Wherever a method is named below, the value is a machine-learned estimate of what it would give, not a calculation or measurement. Some random noise has been added.

Within the surrogate HSE06 approximation, the binding energy (positive if they attract) (between neutral defects) for Cr on Zr's site next to interstitial F in monoclinic ZrO2 (P21/c) takes the value about 1.52 eV.
For a complex of Cl replacing O and vanadium in an interstitial position in α-SnO (P4/nmm, No. 129), the pair binding energy (neutral pair from neutral constituents, positive means attraction) at the surrogate HSE06 level of theory is -0.6 eV.
Property: binding energy (positive if they attract) (between neutral defects); system: the carbon–boron complex (C(S)–B(i)) in zinc-blende ZnS; surrogate HSE06 value: 5.56 eV.
Applied to the complex formed by tellurium on the sulfur site and chlorine on the sulfur site (Te_S–Cl_S) in 2H-tungsten disulfide (P6₃/mmc, No. 194), surrogate HSE06 gives the pairing energy for neutral pair from neutral constituents (positive means attraction) as 0.4 eV.
Surrogate HSE06 | the Mn-Bi pair (Mn_i–Bi_O) in cubic yttrium oxide | binding energy of the complex (neutral pair from neutral constituents, positive = bound) | about 2.8 eV
Next is Sr on Ga's site next to interstitial O in zinc-blende GaAs (F-43m), where surrogate HSE06 puts the association energy (positive means attraction) for neutral pair from neutral constituents at 1.3 eV.
According to surrogate HSE06, the association energy (energy cost of separating the pair) for neutral pair from neutral constituents for the (W_Al–Cr_i) defect complex in alpha-alumina (R-3c) equals about 2.7 eV.
What does surrogate HSE06 give for the binding energy of the complex for neutral pair from neutral constituents (positive if bound) of interstitial Ta next to Br at the N position in gallium nitride (GaN)? -0.8 eV.
